Output of a DFT surrogate for known or invented materials (not first-principles results):

ML-r2SCAN+rVV10 predicts that a (010)-oriented surface of H4K6S (space group Cmcm, no. 63) (from the bulk band edges) has an ionization potential of 3.4 eV.
ML-HSE06 predicts that PdPt7Se8 (space group P-4) has an enthalpy of formation of -0.5 eV per atom.
ML-r2SCAN with hybrid band edges predicts that the monolayer WSe2/a-Si0.7Mg0.3O1.7 interface (remark: a learned potential made the glass; this method failed a lab check) has a CBO (insulator − the semiconductor) of 2.1 eV.
ML-r2SCAN with hybrid band edges gives the SiGe3/a-NdO0.91N0.39 interface (remark: a learned potential made the glass; this method failed a lab check; 4f levels left out) a CBO (insulator − the semiconductor) of 1.2 eV.
ML-r²SCAN gives Al2LiNa6O12ScSn2 (space group C2/m, no. 12) (remark: without LO-TO splitting) a highest Γ-point phonon frequency of 674 cm-1.
ML-r²SCAN gives LiNaO3Te (space group P-62m, no. 189) a me* of 1.2 mₑ.
ML-r2SCAN+rVV10 with HSE06 band edges gives La4O4Se3(100) deposited on CaSb2O6(10-12) a VBO (film − the substrate) of 3.0 eV.
ML-r2SCAN+rVV10 with HSE06 band edges gives monolayer GaTe in contact with Ta(111) (remark: this method failed a lab check) an n-type SBH of 1.2 eV.
ML-r²SCAN predicts that B2O2S (space group P21/c) has a total (electronic + ionic) dielectric constant of 4.2.
ML-HSE06 predicts that SbH4AsO4F6 (space group C2/c) has a predicted electronic band gap of 6.3 eV.
ML-r²SCAN gives FeTaB glass (atomic ratio Fe:Ta:B = 65:8:27) (remark: a learned potential made the glass) a dens. of 8.5 g/cm^3.
ML-HSE06 gives V_Br in BrGaSe (space group Pnnm, no. 58) (remark: further charges may be stable) a (+1/0) defect level above the top of the valence band of 1.9 eV.